Machine-learning estimates, not calculations

Task: estimate the ML-predicted HSE06 result for the Ta_Ga substitutional defect paired with a vacant O site at nearest-neighbour distance in InGaZnO4 (P2/m) (an ordered alloy) (remark: shallow levels aren't counted).
Answer: transition level for +4/+2 relative to the VBM 1.99 eV

Q: What does ML-estimated HSE06 give for a nearest-neighbor pair of a Zn_Si substitution and substitutional N on the O sublattice in α-quartz SiO2 (remark: shallow levels aren't counted)?
A: The position of the 0/-1 level above the VBM is 2.65 eV.

Q: What does estimated HSE06 give for the F_O-Li_Hf pair in monoclinic HfO2 (remark: shallow levels aren't counted)?
A: The (+1/0) level measured from the valence band maximum is 0.82 eV.

Task: estimate the ML-HSE06 result for a Cl_O substitution paired with a F_i interstitial in wurtzite ZnO (remark: shallow levels aren't counted).
Answer: ε(+1/0) referenced to the valence band edge 0.07 eV

Task: estimate the ML-HSE06 result for Pd on Si's site next to Te on Si's site in silicon (remark: shallow levels aren't counted).
Answer: energy of the +2/+1 transition above the valence band top 0.25 eV

Task: estimate the ML-predicted HSE06 result for Cu substituting for Ti paired with a Cu_i interstitial in anatase TiO2.
Answer: binding energy (positive if they attract) (between neutral defects) 4.12 eV

Task: estimate the ML-estimated HSE06 result for the first-neighbour pair formed by substitutional Br on the N site and C at a site normally held by N in α-GaN.
Answer: pair binding energy at total charge +1 1.01 eV

Task: estimate the ML-predicted r2SCAN result for Ar on interstitial sites with charge 0 in HfSiO4 (zircon-type).
Answer: rate-limiting migration barrier 0.17 eV

Task: estimate the ML-predicted HSE06 result for the nearest-neighbour pair of substitutional In on the Al site and Cd on the Al sublattice in theta-Al2O3 (C2/m).
Answer: binding energy (positive if they attract) (Fermi level at the valence band's top) -0.01 eV